Estimated by a model fitted to DFT

F-43m ZnS (110) with a R-3m NaScO₂ (10-14) overlayer; ML-r2SCAN+rVV10; work of separation (WoS): 0.47 J/m^2
P-4m2 AlInAs2(112) [zincblende (110)] on Ia-3 Mg3P2(110); ML-r2SCAN+rVV10; work of separation (WoS): 1.63 J/m^2
Pnma Co₂Si (100) with an Im-3m Mo (110) overlayer; ML-r2SCAN+rVV10; work of separation (WoS): 5.19 J/m^2
P-3m1 TiSe₂ (0001) with a Pm-3m HoTl (111) overlayer; ML-r2SCAN+rVV10; work of separation (WoS): 1.69 J/m^2
Zr (0001) deposited on baddeleyite-type ZrO₂ (001); ML-r2SCAN+rVV10 (remark: this method failed a lab check: a work of adhesion's change between two substrates); interfacial cleavage energy: 2.73 J/m^2
P2₁3 PdGa (111) with a Pm-3m MgPd (111) overlayer; ML-r2SCAN+rVV10; work of separation (WoS): 2.92 J/m^2
Pnma YScO3(001) on Fm-3m RbCl(110); ML-r2SCAN+rVV10; work of separation (WoS): 0.63 J/m^2
I4/mmm Ba₂ZrS₄ (001) with a R-3c Al₂O₃ (01-12) overlayer; ML-r2SCAN+rVV10; work of separation (WoS): 1.09 J/m^2